ML estimates for known or invented materials:

Calculations on As1 B7 O12 in No. 144 with ML-r2SCAN (remark: without LO-TO splitting) yield a maximum zone-center phonon frequency (no LO-TO splitting) of 1476 1/cm.

With ML-r2SCAN+rVV10, we obtain for Ca3 Ra6 S9 Se4 Zr2 in No. 1 (remark: without LO-TO splitting) a maximum zone-center phonon frequency (no LO-TO splitting) of 349 1/cm.

With ML-r2SCAN, we obtain for H1 K1 O10 P3 Sm1 in No. 2 (remark: without LO-TO splitting) a maximum zone-center phonon frequency (no LO-TO splitting) of 2694 1/cm.

Calculations on Bi1 K1 O6 Sr1 Te1 in No. 2 with ML-r2SCAN (remark: without LO-TO splitting) yield a maximum zone-center phonon frequency (no LO-TO splitting) of 694 1/cm.

Calculations on F1 La1 O2 Zn1 in No. 99 with ML-r2SCAN+rVV10 (remark: without LO-TO splitting) yield a maximum zone-center phonon frequency (no LO-TO splitting) of 558 1/cm.

With ML-r2SCAN, we obtain for In1 N5 Si1 Zr2 in No. 8 (remark: without LO-TO splitting) a maximum zone-center phonon frequency (no LO-TO splitting) of 882 1/cm.

With ML-r2SCAN+U, we obtain for La2 Ni2 O7 Se6 in No. 55 (remark: without LO-TO splitting) a maximum zone-center phonon frequency (no LO-TO splitting) of 693 1/cm.

With ML-r2SCAN+U, we obtain for Cu5 O6 Ta1 in No. 12 (remark: without LO-TO splitting) a maximum zone-center phonon frequency (no LO-TO splitting) of 800 1/cm.